Estimates for ideal, clean interfaces

Q: What does ML-estimated r2SCAN+rVV10 give for P63/mmc V2AlC(0001) on Fm-3m KF(100) (remark: this method failed a lab check: work of separation)?
A: The work of separation is 0.4 J m⁻².

Q: What does ML-estimated r2SCAN+rVV10 give for the Pm-3m NbIr₃(100)/Pnma PdGe(101) interface?
A: The work of separation is 4 J m⁻².

Q: What does ML-estimated r2SCAN+rVV10 give for the Cmcm HfSi₂(010)/Fm-3m Pd(110) interface?
A: The work of separation is 4.6 J m⁻².

Task: estimate the ML-estimated r2SCAN+rVV10 result for the P2₁/c SrBiO₃(011)/Fm-3m Rb₂TeCl₆(111) interface.
Answer: work of separation 0.4 J m⁻²

Q: What does ML-estimated r2SCAN+rVV10 give for the Fm-3m Pd(111)/Cmcm YGe(111) interface?
A: The work of separation is 3.5 J m⁻².

Task: estimate the ML-estimated r2SCAN+rVV10 result for the C2/c Nb₂O₅(100)/Pbam Ca₂SnO₄(010) interface.
Answer: work of separation 1.4 J m⁻²

Q: What does ML-estimated r2SCAN+rVV10 give for the P6₃mc AlN(10-10)/R-3 Y₆WO₁₂(01-12) interface?
A: The work of separation is 2 J m⁻².

Task: estimate the ML-estimated r2SCAN+rVV10 result for the Ga-ended Ti₂GaC(0001)–Y(0001) interface (remark: this method has passed no lab check, and failed one on pairs that react).
Answer: work of separation 3.2 J m⁻²

Q: What does ML-estimated r2SCAN+rVV10 give for the P-62m Pd₂Si(0001)/Cmcm Hf₃AlN(001) interface?
A: The work of separation is 3.7 J m⁻².

Task: estimate the ML-estimated r2SCAN+rVV10 result for the RuO₂(101)–In(101) interface (remark: this method has passed no lab check, and failed one on pairs that react).
Answer: work of separation 1.6 J m⁻²

Q: What does ML-estimated r2SCAN+rVV10 give for the Fd-3m MgCu₂(100)/P4/mmm CoPt(100) interface?
A: The work of separation is 3.5 J m⁻².

Q: What does ML-estimated r2SCAN+rVV10 give for the Pm-3m ZrRh₃(110)/Pnnm CrB₄(100) interface?
A: The work of separation is 5.3 J m⁻².

Q: What does ML-estimated r2SCAN+rVV10 give for the Imma MgB₇(011)/Pm-3m CsAu(110) interface?
A: The work of separation is 1.2 J m⁻².

Task: estimate the ML-estimated r2SCAN+rVV10 result for Pm-3n Nb3Sn(100) on Pm-3m TmTl(100).
Answer: work of separation 3.1 J m⁻²

Q: What does ML-estimated r2SCAN+rVV10 give for the Pnma ZrGe(010)/Pnma Ni₂Si(100) interface?
A: The work of separation is 3.7 J m⁻².

Task: estimate the ML-estimated r2SCAN+rVV10 result for the R-3c GaF₃(10-14)/Fm-3m Rb₂TeCl₆(100) interface.
Answer: work of separation 0.4 J m⁻²

Task: estimate the ML-estimated r2SCAN+rVV10 result for P42/mnm SnO2(100) on P-31m Li2ZrF6(10-11).
Answer: work of separation 0.8 J m⁻²

Q: What does ML-estimated r2SCAN+rVV10 give for the Si₂N₂O(110)–NiAl(110) interface (remark: this method failed its lab check)?
A: The work of separation is 1.7 J m⁻².

Task: estimate the ML-estimated r2SCAN+rVV10 result for the Pm-3m Ba₃SnO(110)/P-4m2 AlInP₂(112) [zincblende (110)] interface (remark: this method failed a lab check: work of separation).
Answer: work of separation 1.2 J m⁻²

Task: estimate the ML-estimated r2SCAN+rVV10 result for the Fddd Sc₂Te₃(001)/P-3m1 CaMg₂N₂(10-11) interface.
Answer: work of separation 0.9 J m⁻²

Task: estimate the ML-estimated r2SCAN+rVV10 result for the Mo-ended SrMoO₃(001)–Ni(111) interface (remark: this method has passed no lab check, and failed one on pairs that react).
Answer: work of separation 2.5 J m⁻²

Q: What does ML-estimated r2SCAN+rVV10 give for the P6₃/mmc MoS₂(0001)/P-4m2 AlInAs₂(112) [zincblende (110)] interface?
A: The work of separation is 0.2 J m⁻².

Q: What does ML-estimated r2SCAN+rVV10 give for P4/mmm MnPt(110) on P-3m1 MgO2H2(0001) (remark: this method failed a lab check: work of separation)?
A: The work of separation is 0.5 J m⁻².

Task: estimate the ML-estimated r2SCAN+rVV10 result for the Fm-3m Co(111)/Fddd RuGa₂(111) interface (remark: this method failed a lab check: work of separation).
Answer: work of separation 2.8 J m⁻²